Estimates for ideal, clean interfaces

{"compound": "rhombohedral PtCoO₂ (0001)/tetragonal AgGaS₂ (103) interface", "method": "ML-r2SCAN+rVV10", "remark": "this method failed a lab check: work of separation", "interface separation energy [J/m²]": 3.4}
{"compound": "cubic PmPo (100)/tetragonal Zr₂Ni (110) interface", "method": "ML-r2SCAN+rVV10", "interface separation energy [J/m²]": 2.1}